Properties predicted by machine learning for materials that may not exist (not simulated directly):

Calculations on KAu(IO3)4 in C2 (at 300 K) with ML-r2SCAN yield a percentage contribution of four-phonon processes to the scattering of heat-carrying phonons of 14.9.